Surrogate-model predictions

crystal; theory; remark; work of separation [J/m²]
film of SrHg (100) on neodymium oxybromide (001); ML-r2SCAN+rVV10; this method failed a lab check: work of separation; 0.7